# Estimates from a network trained on simulations for known or invented materials (not calculations)

ML-r2SCAN predicts that the (101) surface of Na2TlGdCl6 in P-1 has an ionization potential of 7.0 eV.
ML-r²SCAN+rVV10 predicts that P-3m1 Ge2Sb2Te5(0001) on Pm-3m PbTiO3(110) (remark: this method failed a lab check) has a work of interfacial separation of 0.4 J m-2.
ML-r²SCAN with HSE06 band edges gives Cl on the O site (Cl_O) in Ag2BaO2 in I4_1/amd, #141 (remark: further charges may be stable) an acceptor ionization energy (0/1-) of 2.4 eV.
ML-r²SCAN+rVV10 predicts that amorphous Al14.2Hf13.5Zr10.8O44.9N16.6 (remark: a learned potential made the glass) has an energy of formation ΔEf of -3.0 eV atom⁻¹.
ML-r²SCAN+rVV10 gives CoBe7Ba8Si8 in P3m1, #156 a shear modulus G of 28 GPa.
an ML model of the study of adsorption in HSE06+D4 (starting from r²SCAN's structures) gives the (001) surface of LiNiCo2 in Cmmm a COOH adsorption energy (HSE06+D4) of -2.1 eV.
ML-r²SCAN+rVV10 with HSE06 band edges gives Os(0001) on Sr-ended SrSnO3(010) (orthorhombic perovskite structure) an n-type SBH of 0.5 eV.
ML-r²SCAN with HSE06 band edges gives Al in an interstitial position (Al_i) in tuite (tricalcium orthophosphate) (in the growth environment that most promotes this defect) (remark: further charges may be stable) a midgap formation energy of 4.5 eV.
ML-r²SCAN+rVV10 with HSE06 band edges gives the Nb vacancy (V_Nb) in Nb2SiTe4 in P-1, #2 (in the growth environment that most promotes this defect) (remark: further charges may be stable) a midgap formation energy of 1.7 eV.
ML-r²SCAN with HSE06 band edges gives a ZrNi3/Si(110) Schottky junction, with Pd segregated at the interface (remark: this method failed a lab check) an n-type SBH of 0.5 eV.
ML-r²SCAN+rVV10 gives La4InBi3 in Pm-3m a shear modulus G of 25 GPa.
ML-r2SCAN gives TiKF5 in P2_1/c, #14 an effective mass of electrons of 18 m_e.